Surrogate-model predictions

{"compound": "HfZrO4", "space_group": "Pc", "system": "S on O's site next to Zn on Hf's site, an ordered alloy", "method": "surrogate HSE06", "binding energy evaluated at the host's own trapped hole's level [eV]": 3.28}
{"compound": "InGaZnO4", "space_group": "P2/m", "system": "complex of a Be atom occupying an In site and Mg in place of one Zn atom, an ordered alloy", "method": "surrogate HSE06", "remark": "shallow levels aren't counted", "transition level above valence band (+1/0) [eV]": 0.35}
{"compound": "bulk hexagonal BN", "system": "1NN complex of one Hf atom in place of a host B atom with one Mg atom in place of a host B atom", "method": "surrogate HSE06", "reaction energy gain for Hf_B(+1) + Mg_B(+1) → Hf_B–Mg_B(+2) [eV]": 0.57}
{"compound": "low quartz (SiO2)", "system": "As_Si-Fe_i pair", "method": "ML-predicted HSE06", "remark": "shallow levels aren't counted", "E_C − ε(+3/+2) [eV]": 7.5}